Output of a DFT surrogate (not simulated directly)

Q: What does ML-r²SCAN+rVV10 give for BPtO<sub>4</sub> [R-3]?
A: The predicted band gap is 0.00 eV.